Formula & Functional & GB segregation free energy [eV] \\
\hline
F impurity in Ag at T = 550 K & ML-r2SCAN & -0.62 \\
Y in Rh at 700 K & ML-r2SCAN & -1.18 \\
Sn impurity in Al at T = 500 K & ML-r2SCAN & -0.67 \\
O impurity in Al at T = 900 K & ML-r2SCAN & -0.29 \\
Tl solute in hcp Co at 550 K & ML-r2SCAN & -0.83 \\
La impurity in Ag at T = 700 K & ML-r2SCAN & -0.91 \\
Sb impurity in Ru at T = 700 K & ML-r2SCAN & -0.77 \\
Au impurity in Al at T = 550 K & ML-r2SCAN & -0.45 \\
H in Rh at 650 K & ML-r2SCAN & -0.38 \\
Zr impurity in Rh at T = 400 K & ML-r2SCAN & -0.61 \\
Cl impurity in Ag at T = 700 K & ML-r2SCAN & -0.48 \\
Ir in Al at 500 K & ML-r2SCAN & -0.63 \\
Nb impurity in Co at T = 850 K & ML-r2SCAN & -0.54 \\
Cd in Ni at 600 K & ML-r2SCAN & -0.73 \\
Zr in Mo at 550 K & ML-r2SCAN & -0.63 \\
Pd impurity in Au at T = 650 K & ML-r2SCAN & -0.06 \\